Estimated by a model fitted to DFT

Compound  Symmetry  Case  Method  Result
baddeleyite-type HfO2  -  1NN complex of an interstitial Ni atom with Be at an interstitial site  estimated HSE06  equilibrium binding energy at mid-gap -0.13 eV
monoclinic ZrO2  -  nearest-neighbour configuration of interstitial C and Cd occupying one Zr site  ML-HSE06  binding energy (attraction positive) for Cd_Zr(-2) + C_i(+4) → Cd_Zr–C_i(+2) 2.76 eV
bixbyite In2O3  Ia-3  C on the O site paired with a Cu_i interstitial  ML-estimated HSE06  binding energy when E_F lies at the host's own trapped hole's level -3.65 eV
sinoite (Si2N2O)  -  N replacing an O atom beside Cl replacing an O atom  ML-estimated HSE06  binding energy in the neutral charge state 3.57 eV
h-BN  P63/mmc  Mo at a site normally held by B as a nearest neighbour of Si occupying one B site  surrogate HSE06  binding energy in the neutral charge state 1.22 eV
α-quartz GeO2  P3121  Be interstitial beside substitutional S on the O sublattice  estimated HSE06  neutral-state association energy 0.46 eV
4H-SiC  P63mc  As on Si's site next to Pt on C's site  ML-predicted HSE06  complex binding energy with E_F at the conduction band's bottom 1.67 eV
hafnon (HfSiO4)  -  Ga on the Hf sublattice adjacent to Ti occupying one Hf site  ML-estimated HSE06  fixed-charge binding energy for Ga_Hf(-1) + Ti_Hf(0) → Ga_Hf–Ti_Hf(-1) 0.12 eV